Estimates for ideal, clean interfaces

Compound, Functional, Remark, Work of separation [J m⁻²]
P4/nmm SrHCl(001) on I-42d CuInTe2(001), ML-estimated r²SCAN+rVV10, -, 0.15
P6/mmm LaGa2(10-11) on C2/m Ni3Sn4(001), ML-estimated r²SCAN+rVV10, -, 1.86
Tl(0001) on N-ended Ti3AlN(111) (antiperovskite structure), ML-estimated r²SCAN+rVV10, "this method has passed no lab check, and failed one on pairs that react", 1.24
film of hexagonal La(0001) on cubic Ni3Si(110), ML-estimated r²SCAN+rVV10, -, 3.69
film of cubic Nb3Au(100) on cubic K(100), ML-estimated r²SCAN+rVV10, -, 1.24
film of orthorhombic LaInO3(110) on trigonal GeO2(10-10), ML-estimated r²SCAN+rVV10, -, 2.11
film of hexagonal Pt2B(10-10) on cubic PbS(100), ML-estimated r²SCAN+rVV10, this method failed a lab check: work of separation, 1.19
Fm-3m Rh(111) on Pnma Fe3C(110), ML-estimated r²SCAN+rVV10, -, 5.16
film of cubic Co2FeSi(110) on tetragonal BaTiO3(100), ML-estimated r²SCAN+rVV10, this method failed a lab check: work of separation, 1.89
Al3Sc(111) on BaWO4(101) (scheelite structure), ML-estimated r²SCAN+rVV10, this method failed a lab check: a work of adhesion's change between two substrates, 0.62
film of tetragonal In(001) on orthorhombic Cu2MgSiSe4(010), ML-estimated r²SCAN+rVV10, this method failed a lab check: work of separation, 0.45
film of tetragonal MoSi2(001) on hexagonal Ru(0001), ML-estimated r²SCAN+rVV10, -, 4.9
film of tetragonal ZrH2(112) on hexagonal Mg(10-10), ML-estimated r²SCAN+rVV10, -, 1.71
Fddd TiGe2(111) on Pnma Sn2S3(001), ML-estimated r²SCAN+rVV10, this method failed a lab check: work of separation, 0.44
film of cubic NbO(100) on trigonal PtTe2(0001), ML-estimated r²SCAN+rVV10, -, 1.58
film of tetragonal MgF2(101) on orthorhombic BaI2(001), ML-estimated r²SCAN+rVV10, -, 0.44
film of cubic HoTl(110) on orthorhombic Sc2Te3(001), ML-estimated r²SCAN+rVV10, this method failed a lab check: work of separation, 1.12
film of cubic Mo(100) on tetragonal Gd2BiO2(001), ML-estimated r²SCAN+rVV10, -, 2.88
film of rhombohedral NaLuS2(0001) on cubic Si(111), ML-estimated r²SCAN+rVV10, -, 0.59
film of monoclinic LiTa3O8(110) on rhombohedral CuAlO2(01-12), ML-estimated r²SCAN+rVV10, -, 0.5
film of monoclinic TaTe2(20-1) on trigonal PdTe2(0001), ML-estimated r²SCAN+rVV10, -, 0.39
film of cubic ZnS(110) on rhombohedral CaSnO3(0001), ML-estimated r²SCAN+rVV10, -, 0.43
film of tetragonal TmOI(001) on cubic CdTe(110), ML-estimated r²SCAN+rVV10, -, 0.18
film of cubic LaPb3(111) on cubic ScAl3(111), ML-estimated r²SCAN+rVV10, -, 1.6